Crystal; Space group; Theory; Result
cubic Pr3MnCoGe4Rh6; Im-3m; ML-r2SCAN, quasi-harmonic to first order; mean linear thermal expansion coefficient at 300 K from r2SCAN 11.1 ×10⁻⁶ K⁻¹
tetragonal GeRu2O6; P-421m; ML-r²SCAN; orientation-averaged linear expansion coefficient α(300 K) 4.6 ×10⁻⁶ K⁻¹
Cu2CdSnO4; I-42m; ML-r²SCAN; orientation-averaged linear expansion coefficient α(300 K) 6.4 ×10⁻⁶ K⁻¹
CeMn5CrCl6F10; R-3; ML-r2SCAN+U; orientation-averaged linear expansion coefficient α(300 K) 19.1 ×10⁻⁶ K⁻¹
MgCu3S4; P-43m; ML-r²SCAN; orientation-averaged linear expansion coefficient α(300 K) 8.6 ×10⁻⁶ K⁻¹
Be2GeS4; I-42m; ML-r2SCAN+rVV10, quasi-harmonic to first order; mean linear thermal expansion coefficient at 300 K from r2SCAN 7.7 ×10⁻⁶ K⁻¹
orthorhombic francium lithium iron fluoride Fr2LiFeF6; Imm2; ML-r2SCAN, quasi-harmonic to first order; mean linear thermal expansion coefficient at 300 K from r2SCAN 32.1 ×10⁻⁶ K⁻¹
hexagonal magnesium platinum silicide MgPt3Si2; P63/mmc; ML-r2SCAN, quasi-harmonic to first order; mean linear thermal expansion coefficient at 300 K from r2SCAN 11.6 ×10⁻⁶ K⁻¹
Ir6SnSb; P-6m2; ML-r2SCAN, quasi-harmonic to first order; mean linear thermal expansion coefficient at 300 K from r2SCAN 9.1 ×10⁻⁶ K⁻¹
orthorhombic calcium copper germanide Ca7Cu14Ge15; Pbam; ML-r2SCAN, quasi-harmonic to first order; mean linear thermal expansion coefficient at 300 K from r2SCAN 16.8 ×10⁻⁶ K⁻¹
Ba4La2Ni6Ir3; C2/m; ML-r2SCAN, quasi-harmonic to first order; mean linear thermal expansion coefficient at 300 K from r2SCAN 11.9 ×10⁻⁶ K⁻¹
ZnSiP2; I-42d; ML-r2SCAN+rVV10; orientation-averaged linear expansion coefficient α(300 K) 5.1 ×10⁻⁶ K⁻¹
cubic intermetallic AuAl2; Fm-3m; ML-r²SCAN; orientation-averaged linear expansion coefficient α(300 K) 10.1 ×10⁻⁶ K⁻¹
tetragonal intermetallic MoMn2Ni9; P4/mmm; ML-r2SCAN, quasi-harmonic to first order; mean linear thermal expansion coefficient at 300 K from r2SCAN 10.4 ×10⁻⁶ K⁻¹
cubic ordered AlSb0.125As0.875; F-43m; ML-r²SCAN; orientation-averaged linear expansion coefficient α(300 K) 4.7 ×10⁻⁶ K⁻¹
Lu2Zn2O5; Pna21; ML-r2SCAN, quasi-harmonic to first order; mean linear thermal expansion coefficient at 300 K from r2SCAN 5.5 ×10⁻⁶ K⁻¹
orthorhombic cobalt nitride Co3N; Pmmn; ML-r2SCAN, quasi-harmonic to first order; mean linear thermal expansion coefficient at 300 K from r2SCAN 12.3 ×10⁻⁶ K⁻¹
tetragonal zirconium nitride ZrN2; I4/mmm; ML-r2SCAN, quasi-harmonic to first order; mean linear thermal expansion coefficient at 300 K from r2SCAN 8.6 ×10⁻⁶ K⁻¹
triclinic SrLa3Co3Ni7Sb2P6; P1; ML-r2SCAN, quasi-harmonic to first order; mean linear thermal expansion coefficient at 300 K from r2SCAN 12.3 ×10⁻⁶ K⁻¹
rhombohedral molybdenum boride MoB2; R-3m; ML-r²SCAN; orientation-averaged linear expansion coefficient α(300 K) 4.9 ×10⁻⁶ K⁻¹
ThAlAu2InSn; P-4m2; ML-r2SCAN, quasi-harmonic to first order; mean linear thermal expansion coefficient at 300 K from r2SCAN 11.2 ×10⁻⁶ K⁻¹
monoclinic Lu2SiO5; C2/c; ML-r²SCAN; orientation-averaged linear expansion coefficient α(300 K) 5.3 ×10⁻⁶ K⁻¹
rhombohedral radium lutetium oxide Ra3Lu4O9; R-3; ML-r²SCAN; orientation-averaged linear expansion coefficient α(300 K) 9.3 ×10⁻⁶ K⁻¹
orthorhombic Ti2PoO6; Pbcn; ML-r2SCAN, quasi-harmonic to first order; mean linear thermal expansion coefficient at 300 K from r2SCAN 8.4 ×10⁻⁶ K⁻¹